{"formula": "a-Nb0.57Si0.35Ge0.08O2.29", "xc": "ML-r²SCAN", "remark": "a learned potential made the glass", "static dielectric constant": 11.3}
{"formula": "amorphous boron oxynitride (N/(N+O) = 0.43)", "xc": "ML-r²SCAN", "remark": "a learned potential made the glass", "static dielectric constant": 4.44}
{"formula": "a-As0.12Se0.88", "xc": "ML-r²SCAN", "remark": "a learned potential made the glass", "static dielectric constant": 8.9}
{"formula": "a-Si0.75Al0.18W0.07O1.98", "xc": "ML-r²SCAN", "remark": "a learned potential made the glass", "static dielectric constant": 4.44}
{"formula": "amorphous Zr54Y46 oxynitride with 26% N", "xc": "ML-r²SCAN", "remark": "a learned potential made the glass", "static dielectric constant": 23.4}
{"formula": "amorphous Zn65Al23Ga6Mg6 oxide", "xc": "ML-r²SCAN", "remark": "a learned potential made the glass", "static dielectric constant": 10.9}
{"formula": "a-Sb0.37Se0.37S0.26", "xc": "ML-r²SCAN", "remark": "a learned potential made the glass", "static dielectric constant": 25.0}
{"formula": "amorphous Al66Mg28Cu6 oxide", "xc": "ML-r²SCAN", "remark": "a learned potential made the glass", "static dielectric constant": 8.9}
{"formula": "a-Ge0.43Te0.12S0.45", "xc": "ML-r²SCAN", "remark": "a learned potential made the glass", "static dielectric constant": 14.8}
{"formula": "a-Ga0.56Al0.25Mg0.1Sn0.09O1.5", "xc": "ML-r²SCAN", "remark": "a learned potential made the glass", "static dielectric constant": 10.9}
{"formula": "a-Ge0.28Se0.32S0.4", "xc": "ML-r²SCAN", "remark": "a learned potential made the glass", "static dielectric constant": 6.33}
{"formula": "amorphous Ca56B44 oxynitride with 33% N", "xc": "ML-r²SCAN", "remark": "a learned potential made the glass", "static dielectric constant": 11.1}
{"formula": "a-Te0.67Si0.17Zr0.1Hf0.06O2", "xc": "ML-r²SCAN", "remark": "a learned potential made the glass", "static dielectric constant": 16.3}
{"formula": "amorphous Si97Al3 oxynitride with 12% N", "xc": "ML-r²SCAN", "remark": "a learned potential made the glass", "static dielectric constant": 4.33}
{"formula": "amorphous Si67B19Al14 oxynitride with 16% N", "xc": "ML-r²SCAN", "remark": "a learned potential made the glass", "static dielectric constant": 4.63}
{"formula": "amorphous Y53Hf47 oxynitride with 33% N", "xc": "ML-r²SCAN", "remark": "a learned potential made the glass", "static dielectric constant": 21.2}
{"formula": "amorphous Al59Ge23Zr12Ti6 oxide", "xc": "ML-r²SCAN", "remark": "a learned potential made the glass", "static dielectric constant": 10.7}
{"formula": "a-Si0.65Zr0.31B0.04O1.98", "xc": "ML-r²SCAN", "remark": "a learned potential made the glass", "static dielectric constant": 7.01}
{"formula": "a-Ta0.65Ge0.26B0.09O2.28", "xc": "ML-r²SCAN", "remark": "a learned potential made the glass", "static dielectric constant": 13.3}
{"formula": "a-Ge0.07Si0.05Te0.75Se0.13", "xc": "ML-r²SCAN", "remark": "a learned potential made the glass", "static dielectric constant": 26.0}
{"formula": "a-Mg0.42B0.37W0.21O1.6", "xc": "ML-r²SCAN", "remark": "a learned potential made the glass", "static dielectric constant": 8.0}
{"formula": "a-Si-N (9 at.% N, balance Si, density 2.416 g/cm³)", "xc": "ML-r²SCAN", "remark": "a learned potential made the glass", "static dielectric constant": 17.3}
{"formula": "amorphous Nb58Hf42 oxide", "xc": "ML-r²SCAN", "remark": "a learned potential made the glass", "static dielectric constant": 20.3}
{"formula": "a-Al0.8Ti0.13Zr0.07O1.6", "xc": "ML-r²SCAN", "remark": "a learned potential made the glass", "static dielectric constant": 11.4}